Formula, Space group, Case, Theory, Remark, Result
TmSc₅Ge₂B₂O₁₆, "Pbca, orthorhombic", -, ML-r²SCAN0, -, electronic contribution to the dielectric constant 3.48
RbSnS₂F, "P4/nmm, tetragonal", at 300 K, ML-r²SCAN+rVV10, -, κ_lat without phonon-isotope scattering 2.64 W/(m·K)
Mn₃Ca gate electrode on amorphous SiO₂, -, -, ML-r²SCAN, a learned potential made the glass, unrelaxed work of adhesion 2.14 J m⁻²
PbTi(BO₃)₂, "R-3, rhombohedral", "neutral B vacancy (V_B), B-rich", ML-r²SCAN, -, formation enthalpy 8.88 eV
amorphous tellurium lead oxide (Te₀.₈₆Pb₀.₁₄O₁.₈₆), -, -, ML-r²SCAN+rVV10, a learned potential made the glass, density (d) 5.99 g/cc
"In₀.₁₂₅Al₀.₇₅Ga₀.₁₂₅As/In₀.₂₅Al₀.₇₅As₀.₆₂₅Sb₀.₃₇₅ heterojunction, (110) orientation, at the in-plane lattice constant of Ge", -, -, ML-HSE06+SOC, this method failed a lab check, valence band offset of the first layer with respect to the second layer -0.71 eV
VTe₂–monolayer BiOI interface, -, -, ML-r²SCAN+rVV10, -, rigid work of separation 0.23 J m⁻²
Ba₃Hf₂VO₉, "P6₃/mmc, hexagonal", -, ML-HSE06, -, estimated band-gap energy 2.66 eV
KMg₂Zn₃Ir₃Pd₂Pt, "P3m1, trigonal", -, ML-r²SCAN, -, free-carrier plasma frequency 4.13 eV
ErAu2 on diamond(110), -, -, ML-r²SCAN, -, specific interfacial energy 4.29 J m⁻²
TaNi4Be, P4/nmm, -, ML-GGA-PBEsol, -, estimated band-gap energy 0.00 eV
Ti₅Si₃ contact on CdSe (10-10), -, -, ML-r²SCAN, -, specific interfacial energy 0.24 J m⁻²